# Output of a DFT surrogate for known or invented materials (not calculations)

compound; symmetry; system; functional; remark; result
boron oxide; Cmc21, orthorhombic; arsenic-on-oxygen substitution (As_O); ML-DD-RSH-CAM; further charges may be stable; transition level ε(+/0) measured from the VBM 4.54 eV
Ca4LuO(BO3)3; Cm; Ca and Lu on each other's sites, charge: 0; ML-DFT-r2SCAN; -; total energy change on exchanging the positions of two nearby atoms 0.48 eV
P4/nmm Ba2OTe(001) on P212121 ZnO2H2(101); -; -; ML-r2SCAN+rVV10; this method failed a lab check; interface separation energy 0.73 J/m^2
ZnIn7W12O48; P1, triclinic; -; ML-DFT-HSE06; -; ion-clamped dielectric constant 3.47